Task: estimate the ML-r²SCAN with HSE06's shift result for melt-quenched amorphous (Al2O3)0.597(SiO2)0.252(B2O3)0.084(SrO)0.067 (remark: a learned potential made the glass; this method failed a lab check).
Answer: estimated Eg (Tauc) 6.0 eV

Task: estimate the ML-r²SCAN on a learned potential's paths result for diffusion of interstitial copper in Ta4Cu5 [#139] (path: the easiest).
Answer: migration barrier Em 0.2 eV

Q: What does ML-HSE06 give for Ba3La2UAs6 [#12]?
A: The estimated bandgap is 1.1 eV.

Task: estimate the ML-r²SCAN with HSE06 band edges result for Li on Be's site in MgBe2S3 [Cc] (in the growth that favours it most) (remark: further charges may be stable).
Answer: midgap formation energy 0.1 eV